orthorhombic Cs₃CuF₅ [#72] by ML-r2SCAN+rVV10 => predicted band-gap energy 1.37 eV
trigonal V₅Co₁₅Ru₄ [#162] by ML-r²SCAN => predicted band-gap energy 0.00 eV
SrCrIn2IrAu3 [P4/nmm] by ML-r²SCAN => predicted band-gap energy 0.00 eV
hexagonal Y₂MnIn₃ [#194] by ML-r²SCAN => predicted band-gap energy 0.00 eV
tetragonal LaAl₈Zn₄Ni₂Pd₅ [#123] by ML-r²SCAN => predicted band-gap energy 0.00 eV
Sr(NH3)2Br2 [C2/m] by ML-r²SCAN => predicted band-gap energy 4.86 eV
monoclinic K₂NaSbBr₄ [#10] by ML-r2SCAN+rVV10 => predicted band-gap energy 1.44 eV
rhombohedral Hf₃Zr₃Ge [#155] by ML-r²SCAN => predicted band-gap energy 0.00 eV
monoclinic Ho₂S₂(S₂) [#12] by ML-r²SCAN (remark: 4f levels left out) => predicted band-gap energy 1.90 eV
orthorhombic ZrNbWN₅ [#59] by ML-r²SCAN => predicted band-gap energy 1.03 eV
monoclinic Ti₈Te₇O₃₂S [#12] by ML-vdW-DF-cx => predicted band-gap energy 2.07 eV
monoclinic BaNiS₂O₈ [#14] by ML-r2SCAN+U => predicted band-gap energy 4.41 eV
orthorhombic Cs₂HoCl₅ [#62] by ML-r2SCAN+rVV10 (remark: 4f levels left out) => predicted band-gap energy 5.44 eV
Mg6In2Al [P-62m] by ML-r²SCAN => predicted band-gap energy 0.00 eV
monoclinic C₇H₄O₂SZn [#15] by ML-r2SCAN+rVV10 => predicted band-gap energy 2.97 eV
monoclinic Rb₂PO₃ [#12] by ML-optB86b-vdW => predicted band-gap energy 4.17 eV